Estimates for ideal, clean interfaces

{"formula": "Pm-3m ThTe(110) on P4/mmm BaNb4O6(001)", "xc": "ML-estimated r²SCAN+rVV10", "work per unit area to separate the interface into two free surfaces [J m⁻²]": 1.7}
{"formula": "SrGa4(103) with a dicobalt silicide (100) overlayer", "xc": "ML-estimated r²SCAN+rVV10", "work per unit area to separate the interface into two free surfaces [J m⁻²]": 3.2}
{"formula": "aluminum nitride (0001)B with a bismuth(0001) overlayer", "xc": "ML-estimated r²SCAN+rVV10", "remark": "this method failed a lab check: work of separation", "work per unit area to separate the interface into two free surfaces [J m⁻²]": 0.8}
{"formula": "yttrium diboride (10-11) with a body-centered cubic tungsten(100) overlayer", "xc": "ML-estimated r²SCAN+rVV10", "work per unit area to separate the interface into two free surfaces [J m⁻²]": 4.1}
{"formula": "Ca2AsI(10-14) with a MnPd(001) overlayer", "xc": "ML-estimated r²SCAN+rVV10", "remark": "this method failed a lab check: work of separation", "work per unit area to separate the interface into two free surfaces [J m⁻²]": 1.3}
{"formula": "RbO(001) with a dimolybdenum nitride (101) overlayer", "xc": "ML-estimated r²SCAN+rVV10", "remark": "this method failed a lab check: work of separation", "work per unit area to separate the interface into two free surfaces [J m⁻²]": 0.4}
{"formula": "CuAu3(100) with a copper(100) overlayer", "xc": "ML-estimated r²SCAN+rVV10", "work per unit area to separate the interface into two free surfaces [J m⁻²]": 3.2}
{"formula": "LaRh2(111) with a magnesium diboride (10-11) overlayer", "xc": "ML-estimated r²SCAN+rVV10", "work per unit area to separate the interface into two free surfaces [J m⁻²]": 2.6}
{"formula": "P-3m1 Ta2C(01-11) on Cmc21 ZrGeTe4(010)", "xc": "ML-estimated r²SCAN+rVV10", "remark": "this method failed a lab check: work of separation", "work per unit area to separate the interface into two free surfaces [J m⁻²]": 1.3}
{"formula": "calcium chloride (110) with a tungsten carbide (10-10) overlayer", "xc": "ML-estimated r²SCAN+rVV10", "remark": "this method failed a lab check: work of separation", "work per unit area to separate the interface into two free surfaces [J m⁻²]": 0.3}
{"formula": "cobalt aluminide (110) with a NbRh3(111) overlayer", "xc": "ML-estimated r²SCAN+rVV10", "work per unit area to separate the interface into two free surfaces [J m⁻²]": 4.6}
{"formula": "barium orthovanadate (0001) with a gold(110) overlayer", "xc": "ML-estimated r²SCAN+rVV10", "remark": "this method failed a lab check: work of separation", "work per unit area to separate the interface into two free surfaces [J m⁻²]": 0.5}
{"formula": "Pm-3m SmRh(100) on P4/nmm TaMoN(001)", "xc": "ML-estimated r²SCAN+rVV10", "work per unit area to separate the interface into two free surfaces [J m⁻²]": 2.8}
{"formula": "copper zinc germanium sulfide (110) with a niobium phosphide (103) overlayer", "xc": "ML-estimated r²SCAN+rVV10", "remark": "this method failed a lab check: work of separation", "work per unit area to separate the interface into two free surfaces [J m⁻²]": 1}
{"formula": "tellurium trioxide (0001) with a silica(101) (P41212) overlayer", "xc": "ML-estimated r²SCAN+rVV10", "work per unit area to separate the interface into two free surfaces [J m⁻²]": 2.8}
{"formula": "InSiTe3(0001) with a chromium(100) overlayer", "xc": "ML-estimated r²SCAN+rVV10", "remark": "this method failed a lab check: work of separation", "work per unit area to separate the interface into two free surfaces [J m⁻²]": 1.4}